Surrogate-model predictions

Calculations on Au migration by the vacancy mechanism in TiN (Fm-3m) (rock-salt, on N's site, paired with a vacancy of N) with ML-predicted r2SCAN yield a migration enthalpy of 3.6 eV.